Machine-learning estimates, not calculations

According to surrogate HSE06, tin substituting for gallium next to interstitial lithium in wurtzite GaN (P63mc) (remark: shallow levels aren't counted) has a E(+2/0) − E_VBM of 3.04 eV.
According to ML-HSE06, one Ni atom in an interstitial position in the first coordination shell of a single Si atom replacing Hf in polar orthorhombic HfO2 (Pca21) (remark: shallow levels aren't counted) has a thermodynamic -2/-3 level above the valence band of 5.62 eV.